{"compound": "hexagonal SrIn₂P₂ (0001) covered by trigonal Ti₆O (0001)", "method": "ML-r2SCAN+rVV10 with HSE06 band edges", "remark": "this method failed a lab check", "Schottky barrier to the conduction band [eV]": 0.90}
{"compound": "bilayer MnPbF₄", "method": "ML-r2SCAN+rVV10", "remark": "this method failed a lab check", "work of separation [J/m^2]": 0.384}